Within ML-r²SCAN+D3, amorphous Ge21Si11S68 (remark: a learned potential made the glass) is found to have a predicted bandgap without tail states of 2.49 eV.
Within ML-r²SCAN+rVV10, triclinic ordered MnPTe1.5S1.5 in P1 is found to have an effective mass of electrons of 0.97 m0.
Within ML-r²SCAN with HSE06's shift, melt-quenched amorphous lanthanum oxynitride (N/(N+O) = 0.22) (remark: a learned potential made the glass; this method failed a lab check) is found to have a predicted Tauc gap of 2.94 eV.
Within ML-HSE06, melt-quenched amorphous Se0.78As0.17Sb0.05 (remark: a learned potential made the glass) is found to have a predicted bandgap without tail states of 1.99 eV.
Cu9H14C2N7Cl3O5 in P-1 was studied in ML-r²SCAN+rVV10, where its effective mass of electrons equals 11.2 m0.
crystalline Nb3VN4 on a-ZrO2, interfacial oxygen 4.5 nm⁻² was studied in ML-r2SCAN (remark: a learned potential made the glass), where its work of separation with slabs frozen at the interface geometry equals 4.21 J/m^2.
Within ML-r2SCAN, rhombohedral Sr3Ni3Ga4 in R3m is found to have a Drude plasma energy ħΩ_p of 2.90 eV.
Within ML-r²SCAN+rVV10, a stack of two PbO monolayers (remark: this method failed a lab check) is found to have a W_sep of 0.352 J/m^2.
TiTe2/ML InSe was studied in ML-r²SCAN+rVV10, where its unrelaxed interfacial cleavage energy equals 0.25 J/m^2.
Within ML-r²SCAN+U, a triclinic Cr2V3O8(001) slab in P-1 (from the bulk band edges) is found to have an IP of 4.47 eV.
hexagonal Hf3CrB8PbC in P-6m2 was studied in ML-r2SCAN, where its electron-phonon resistivity at 300 K equals 18.1 μΩ·cm.
A neodymium vacancy in hexagonal Nd3CuGeS7 in P63 (at the allowed chemical potentials that minimize its formation energy) was studied in ML-r²SCAN with HSE06 band edges (remark: further charges may be stable), where its E_form (EF at midgap) equals 1.73 eV.
Within ML-r²SCAN with HSE06's shift, melt-quenched amorphous Se0.7Ge0.19S0.11 (remark: a learned potential made the glass; this method failed a lab check) is found to have a predicted Tauc gap of 1.79 eV.
Within ML-HSE06+SOC, the CdS1−xTex (x = 0.25)–In0.75Ga0.25As0.625P0.375 heterointerface on AlAs0.875Sb0.125(001) (remark: this method failed a lab check) is found to have a band offset VBM(CdS0.75Te0.25) − VBM(In0.75Ga0.25As0.625P0.375) of -0.50 eV.
Within ML-r2SCAN, La2Ni3 on Si(001) is found to have an areal energy density of the interface of -1.19 J/m^2.
Interstitial zinc in monoclinic CsOH·3H2O in P21/c was studied in ML-DD-RSH-CAM (remark: further charges may be stable), where its (1+/0) level relative to the valence band maximum equals 6.87 eV.